{"formula": "Co2ErB2C", "sg": "#139", "xc": "ML-DFT-r2SCAN", "plasma frequency [eV]": 3.1}
{"formula": "Au4Zn6YAc", "sg": "#7", "xc": "ML-DFT-r2SCAN", "plasma frequency [eV]": 3.9}
{"formula": "CdSiTe2S", "sg": "#20", "xc": "ML-DFT-r2SCAN", "bulk modulus [GPa]": 25}
{"formula": "a-B50N32C18 (2.284 g/cc)", "xc": "ML-r2SCAN+rVV10", "remark": "a learned potential made the glass", "formation energy [eV/atom]": -0.5}
{"formula": "Cd5HgO6", "sg": "#12", "case": "Cd–Hg antisite pair, charge: 0", "xc": "ML-DFT-r2SCAN", "energy to exchange two nearby atoms [eV]": 0.0}
{"formula": "ZrB8", "sg": "#139", "case": "B–Zr antisite pair, charge: 0", "xc": "ML-DFT-r2SCAN", "energy to exchange two nearby atoms [eV]": 6.8}
{"formula": "SnInAuS3", "sg": "#63", "case": "migration of the gold vacancy, ion charge: 1, path: the easiest", "xc": "ML-r2SCAN on a learned potential's paths", "migration barrier [eV]": 0.9}
{"formula": "C8H13NO3S", "sg": "#147", "xc": "ML-r2SCAN+rVV10", "electron effective mass [m_e]": 5}
{"formula": "Nd6BaH2Si3B6O26", "sg": "#183", "xc": "ML-DFT-HSE06", "remark": "4f levels left out", "predicted band gap [eV]": 6.5}
{"formula": "GaZn3AgS5", "sg": "#1", "case": "substitutional magnesium on the gallium site, in the growth that favours it most", "xc": "ML-r2SCAN with HSE06 band edges", "remark": "further charges may be stable", "formation energy with Fermi level in mid gap [eV]": 0.1}
{"formula": "Pd6Ag4NiLa2O12", "sg": "#99", "xc": "ML-DFT-r2SCAN", "shear modulus [GPa]": 32}
{"formula": "NaGaBiSbS6", "sg": "P1", "xc": "ML-DFT-r2SCAN", "electron effective mass [m_e]": 0.8}
{"formula": "Pt3Mo3CoAl (100)", "sg": "#8", "xc": "ML-RPBE", "adsorption energy of O by RPBE [eV]": -0.7}
{"formula": "amorphous Fe49Cr42B9", "xc": "ML-DFT-r2SCAN", "remark": "a learned potential made the glass; the modulus is about 15% above a fully relaxed glass's", "Young's modulus [GPa]": 138}
{"formula": "amorphous 77.6TiO2-9.3Bi2O3-13.1SnO2 (mol%)", "xc": "ML-r2SCAN+rVV10", "remark": "a learned potential made the glass", "Young's modulus [GPa]": 107}
{"formula": "Ge22Pb11S42", "sg": "#46", "case": "substitutional promethium on the germanium site", "xc": "ML-DFT-HSE06", "remark": "further charges may be stable; 4f levels left out", "transition level above valence band (+1/0) [eV]": 1.5}